Surrogate-model predictions

Crystal; Method; Work of separation [J/m²]
monoclinic Nb2Se3 (10-1) deposited on cubic NbC (100); estimated r²SCAN+rVV10; 0.86
I4/mcm W2B(211) on Fm-3m YSb(100); estimated r²SCAN+rVV10; 2.3